Surrogate-model predictions for materials that may not exist:

When Ir$_4$Ge$_3$B (Pm) is calculated with ML-r2SCAN, the plasma frequency is 3.98 eV.
We ran ML-r2SCAN, from the Fermi surface on MoAlSi (P3$_2$12) and found that its mean plasma frequency is 2.95 eV.
We ran ML-r2SCAN on Ca$_2$Si$_2$Ge$_2$Pd$_3$Au (Fmmm) and found that its plasma frequency is 4.70 eV.
When Pd$_3$Bi$_4$Te$_2$ (P31m) is calculated with ML-r2SCAN+rVV10, the plasma frequency is 4.54 eV.
We ran ML-r2SCAN on PtGa$_2$ (Pnnm) and found that its plasma frequency is 6.24 eV.
We ran ML-r2SCAN+rVV10 on Ta$_2$CSb$_2$ (R-3m) and found that its plasma frequency is 5.14 eV.
When Pd8Ga2Ge (C2/m) is calculated with ML-r2SCAN, the plasma frequency is 4.79 eV.
When La$_2$Nb$_3$AuGa$_4$ (P-4m2) is calculated with ML-r2SCAN, the plasma frequency is 2.59 eV.
When Pd$_4$Ta$_3$Sb (I4/mmm) is calculated with ML-r2SCAN, the plasma frequency is 4.28 eV.
When La$_4$N$_4$Ca$_5$ (I4/m) is calculated with ML-r2SCAN, the plasma frequency is 2.01 eV.
When Sc$_6$KSe$_2$ (P-62m) is calculated with ML-r2SCAN, the plasma frequency is 1.64 eV.
When In6SnSe2 (R-3m) is calculated with ML-r2SCAN+rVV10, the plasma frequency is 4.20 eV.
We ran ML-r2SCAN on Ca$_5$Zr$_{35}$Al$_3$Ge$_{21}$ (R3m) and found that its plasma frequency is 1.69 eV.
We ran ML-r2SCAN on Y$_5$LiNb$_3$ (P6$_3$/mcm) and found that its plasma frequency is 2.09 eV.
We ran ML-r2SCAN on CaIrZnSn (Pca2$_1$) and found that its plasma frequency is 3.59 eV.
When La$_6$BiAs$_3$S$_2$ (C2/m) is calculated with ML-r2SCAN, the plasma frequency is 3.26 eV.
When Cu$_{12}$Pd$_9$Au$_8$ (C2/m) is calculated with ML-r2SCAN, the plasma frequency is 5.45 eV.
We ran ML-r2SCAN on Ca3RuGa3 (C2/m) and found that its plasma frequency is 2.66 eV.
When Mg$_2$NiPt$_9$ (P4/mmm) is calculated with ML-r2SCAN, the plasma frequency is 4.62 eV.
When Hf$_6$Sc$_3$Ta$_2$SbO$_6$ (I4/mmm) is calculated with ML-r2SCAN, the plasma frequency is 3.27 eV.
We ran ML-r2SCAN on LaRhZnGa$_2$ (C2) and found that its plasma frequency is 3.84 eV.
We ran ML-r2SCAN, from the Fermi surface on Cs$_5$K$_4$Ac$_3$Si$_6$Au$_7$ (P-62m) and found that its mean plasma frequency is 1.68 eV.
We ran ML-r2SCAN on Ti$_3$Ta$_2$Mo$_3$ (Immm) and found that its plasma frequency is 5.36 eV.
When La$_8$NiRh$_2$Pd (P2/m) is calculated with ML-r2SCAN, the plasma frequency is 2.36 eV.
When Mg$_2$ScGa$_{12}$Pt$_3$ (Pmmn) is calculated with ML-r2SCAN, the plasma frequency is 3.83 eV.
We ran ML-r2SCAN+rVV10 on Ba11Bi5As14Pd14Au2 (P2/c) and found that its plasma frequency is 2.61 eV.
When copper germanium sulfide (Cu$_2$GeS$_3$) (P31m) is calculated with ML-r2SCAN, the plasma frequency is 1.16 eV.
We ran ML-r2SCAN on ZrNb$_2$Pt (R3m) and found that its plasma frequency is 3.79 eV.
When Mg$_6$Cu$_2$N (P2$_1$/c) is calculated with ML-r2SCAN, the plasma frequency is 4.53 eV.
When MgRh$_6$As$_4$ (P-6m2) is calculated with ML-r2SCAN, from the Fermi surface, the mean plasma frequency is 2.81 eV.
When GaNb$_2$Te$_4$ (P3m1) is calculated with ML-r2SCAN+rVV10, the plasma frequency is 1.79 eV.
We ran ML-r2SCAN on Sc2Al3Ge3Ru2 (I4mm) and found that its plasma frequency is 3.01 eV.